{"formula": "Yb3P6O6N8", "sg": "P-3", "case": "Yb(i) defect, under the most favorable growth conditions for the defect", "xc": "ML-r2SCAN with HSE06 band edges", "remark": "further charges may be stable", "formation energy ΔE_f with the Fermi level at the center of the bandgap [eV]": 4.3}
{"formula": "GaInN2", "sg": "P-4m2", "case": "Cr(In) defect", "xc": "an ML model of the study of a defect (r2SCAN, against HSE06's band edges)", "remark": "further charges may be stable", "defect formation energy at mid-gap under the most favorable growth conditions [eV]": 0.0}
{"formula": "Sc7GaO12", "sg": "C2/c", "case": "Sc(i) defect, under the most favorable growth conditions for the defect", "xc": "ML-r2SCAN with HSE06 band edges", "remark": "further charges may be stable", "formation energy ΔE_f with the Fermi level at the center of the bandgap [eV]": 2.5}
{"formula": "Sr8Bi10S41B12", "sg": "P-1", "case": "Bi(B) defect, under the most favorable growth conditions for the defect", "xc": "ML-r2SCAN with HSE06 band edges", "remark": "further charges may be stable", "formation energy ΔE_f with the Fermi level at the center of the bandgap [eV]": 1.0}